Estimates, from a fitted model

Columns: ML-estimated bulk modulus [GPa]; ML-estimated average atomic volume [Å³ per atom]; ML-estimated Debye temperature [K]; ML-estimated formation enthalpy [eV atom⁻¹]
Nb0.28Ti0.72S2 = 50.0 19.08 320 -1.37
Ca2FeIO6 = 114 12.89 420 -2.07
Ag3Se4Ta = 21.6 27.7 140 -0.45
SrSb2Te4 = 32.8 33.2 170 -0.59
TiZrGeC = 168 14.61 520 -0.92
Ti6GaSiC4 = 170 12.21 730 -0.90
Cr0.96Fe0.04Si2 = 172 11.99 790 -0.29
SnS4Pd = 40.2 20.5 250 -0.39
LiCaH3 = 43.1 9.83 750 -0.59
Ga13N2 (R-3m) = 68 18.09 290 -0.08
CaCo0.898Ni0.972As1.86P0.14 = 72 16.68 280 -0.68
Rb(TaTe3)4 = 31.2 30.1 140 -0.45
Ca2Sr2Ge3Ni2 = 51 24.3 270 -0.59
SrTbPO5 = 109 13.17 440 -3.45
Cs3CaSb5F24 = 15.1 18.30 180 -2.70
CeOs2 = 194 18.58 190 -0.26
TlCoF3 (Pm-3m) = 80 14.15 310 -2.13
BaMgO3 = 95 13.66 390 -2.52
Sc4CdPd = 80 21.5 290 -0.50
ZnMo2O5 = 168 11.15 470 -1.96
Mg2CaTl2(CuO4)2 = 139 11.86 390 -1.71
SrReO3 = 176 12.38 430 -2.37
Al4GeC4 = 167 11.73 720 -0.15
Ti(SO4)2 (P213) = 52 12.31 470 -1.91